Estimates for ideal, clean interfaces

1. P63/mmc C(0001) on Fddd InOF(011): ML-predicted r2SCAN+rVV10 (remark: this method failed a lab check: work of separation) work of separation 0.27 J/m²
2. Cu2GeTe3(010) (Imm2) grown on Na2HgO2(110) (I4/mmm): ML-predicted r2SCAN+rVV10 (remark: this method failed a lab check: work of separation) work of separation 0.39 J/m²
3. MgGeAs2(110) (I-42d) grown on MgSiAs2(110) (I-42d): ML-predicted r2SCAN+rVV10 work of separation 1.51 J/m²
4. Nb3Au(100) (Pm-3n) grown on YScO3(100) (Pnma): ML-predicted r2SCAN+rVV10 (remark: this method failed a lab check: work of separation) work of separation 2.23 J/m²